These calculated values have been blurred a little, so none is exact

According to approximate HSE06, the 1NN complex of a single Hf vacancy with a single H interstitial in monoclinic HfO2 in P21/c has a transition level above valence band (-1/-3) of 1.29 eV.